The numbers that follow are not calculations or measurements: all are machine-learned estimates of what the specified method would give. Some random noise has been added.

Applied to the complex formed when the Ti interstitial joins the dopant-decorated vacancy Be4V in diamond cubic Si, estimated HSE06 gives the trap binding energy (last interstitial only, all species neutral, positive if trapped) as 2.3 eV.
Q: What is the estimated r²SCAN+rVV10 interfacial work of separation (both surfaces relaxed, impurity retained by the one that binds it more strongly) for an interface holding C at an areal density of 10.2 nm^-2 between Pt(111) and corundum-type Al2O3(0001) (remark: this method failed a lab check: a work of adhesion's change between two substrates)? A: about 0.9 J m-2.
According to estimated r²SCAN+rVV10, the work of separation (relaxed, with the impurity staying on whichever surface gives the lower energy) for Ir(001)/Pd2Si(10-11) with 1.1e15 C atoms per square centimetre between film and substrate (remark: this method has passed no lab check, and failed one on pairs that react) equals about 2.5 J m-2.
Turning to P at the Ge position adjacent to Ta at the Ge position in zincblende Si0.5Ge0.5 (F-43m, no. 216, ordered alloy), the estimated HSE06 pair binding energy (neutral pair from neutral constituents, positive means attraction) amounts to 0.70 eV.
System: BeAu on Si(001) with the C_Si substitutional defect at the interface (remark: an idealized interface); functional: estimated r²SCAN; segregation energy (minimum dopant energy over interface sites minus its energy within the semiconductor): -0.5 eV.
According to estimated HSE06, the binding energy (positive if they attract) (between neutral defects) for a P–Bi defect pair (P_Ge–Bi_Si) in zinc-blende SiGe (F-43m, alloy with ordered site occupancy) equals about 0.6 eV.
The estimated r²SCAN value of the separation energy per unit area (after relaxation, impurity kept on the side that minimizes the energy) for the Sb(0001)/SrF2(111) stack with C at 1.75 monolayer coverage between the layers (remark: not checked against measurements) is 0.1 J m-2.
When substitutional As at an interface site in the PtGe2 (CaCl2 type)/Si(110) stack (remark: an idealized interface) is treated with estimated r²SCAN, the interface segregation energy (referenced to the dopant inside the semiconductor, negative if the best interface site attracts it) is -0.6 eV.
In this work, the minimum segregation energy (interface minus semiconductor interior, at the most favourable site) for the N_i defect at an interface site in the LaSn3/Si(001) stack (remark: an idealized interface) at the estimated r²SCAN level is -2.3 eV.
At the estimated r²SCAN+rVV10 level, the work of adhesion (energy per area to part the interface into relaxed surfaces, leaving the impurity where the energy is lower) for the Mo(110)/Mo2N(001) boundary decorated with H at a coverage of 0.62 ML (remark: this method has passed no lab check, and failed one on pairs that react) is 2.72 J m-2.
[estimated r²SCAN+rVV10] The separation energy per unit area (after relaxation, impurity kept on the side that minimizes the energy) for the Ni(001)/PdCoO2(01-12) junction incorporating 13.8 atoms of F per square nanometre (remark: this method has passed no lab check, and failed one on pairs that react) is 1.2 J m-2.
Going by estimated r²SCAN, the interfacial dopant segregation energy for the O interstitial located at the SiGe(110)/TaB2 (AlB2 type) boundary (remark: an idealized interface) should be -1.3 eV.
In estimated HSE06, the complex binding energy (energy released on pairing) for neutral defects associated with Sc on Cd's site next to interstitial H in zinc-blende CdTe (F-43m) is 1.45 eV.
Applied to the vacancy–C complex (V_O–C_O) in tetragonal O3SrTi, estimated HSE06 gives the binding energy (positive if they attract) (between neutral defects) as about 3.1 eV.
